RuSn11O24 (Pmmm, orthorhombic), (001) facet, from the bulk band edges / ML-r2SCAN meta-GGA / valence band maximum below the vacuum level: 6.65 eV
Bi3Pd (I4/m, tetragonal), pair of Pd_Bi and Bi_Pd antisite defects, charge: 0 / ML-r2SCAN meta-GGA / formation energy of a close antisite pair: 1.81 eV
In7AlSb4As4 (Pm) / ML-r²SCAN+rVV10 / E_form: -0.27 eV/atom
La73W27 glass (at.%) / ML-r2SCAN meta-GGA (remark: a learned potential made the glass) / mass density ρm: 8.07 g/cm3